Machine-learning estimates for materials that may not exist (not simulated directly).

ML-r²SCAN run on Ag2Be2Bi2Ga2S9 (space group No. 12) finished: static dielectric constant ε0 = 21.3
ML-r2SCAN+U and HSE06 run on FeIrLaO6 (space group No. 149) finished: static dielectric constant ε0 = 27.2
ML-r2SCAN and r2SCAN+rVV10 run on C10H8ClN3O2Zn (space group No. 2) finished: static dielectric constant ε0 = 4.28
ML-r²SCAN run on BeCs2SnTe4 (space group No. 15) finished: static dielectric constant ε0 = 9.8
ML-r2SCAN+U and HSE06 run on F6GaInMn (space group No. 149) finished: static dielectric constant ε0 = 13.3
ML-PBEsol run on AgS8Y5 (space group No. 82) finished: static dielectric constant ε0 = 26.5
ML-r²SCAN run on Ba2Cu2S5Zr (space group No. 12) finished: static dielectric constant ε0 = 28.4
ML-r²SCAN run on AgAuAl2O4 (space group P-6m2) finished: static dielectric constant ε0 = 10.9
ML-r2SCAN+U and HSE06 run on Co3F18Mg2Ra4 (space group No. 14) finished: static dielectric constant ε0 = 9.3
ML-r²SCAN run on Li3Mn2S6U (space group No. 166) finished: static dielectric constant ε0 = 23.6
ML-r2SCAN+U and HSE06 run on Cu16Gd7O32Ta (space group No. 1) finished: static dielectric constant ε0 = 14.5
ML-r2SCAN+U, with HSE06's ε∞ run on Mg2Ni3O8 (space group No. 186) finished: static dielectric constant ε0 = 11.1
ML-r2SCAN+U, with HSE06's ε∞ run on B2FeO4 (space group No. 82) finished: static dielectric constant ε0 = 10.7
ML-r2SCAN and r2SCAN+rVV10 run on HgIn4Se8Zn (space group No. 216) finished: static dielectric constant ε0 = 16.3
ML-r2SCAN+U, with HSE06's ε∞ run on Ga3O6V (space group No. 2) finished: static dielectric constant ε0 = 12.2
ML-r²SCAN run on BaGe2O16Si2Sr7 (space group No. 164) finished: static dielectric constant ε0 = 15.7
ML-r²SCAN run on Ba4Ir3TaO12 (space group R-3m) finished: static dielectric constant ε0 = 24.2
ML-r2SCAN+rVV10 run on K4Tl6In3Cl19 (space group P-1) finished: static dielectric constant ε0 = 12.2
ML-r²SCAN run on Cs2H4Pt (space group No. 9) finished: static dielectric constant ε0 = 6.7
ML-r²SCAN run on MoO4Sn (space group No. 148) finished: static dielectric constant ε0 = 18.5
ML-r2SCANh run on SrV2O6 (space group Pnma) finished: static dielectric constant ε0 = 15.2
ML-r²SCAN run on BiO7TlY2 (space group No. 20) finished: static dielectric constant ε0 = 20.1
ML-r²SCAN run on Ag2Au2S3Se (space group No. 5) finished: static dielectric constant ε0 = 12.1
ML-r2SCAN+U run on Fe2IrMnO6 (space group No. 82) finished: static dielectric constant ε0 = 22.1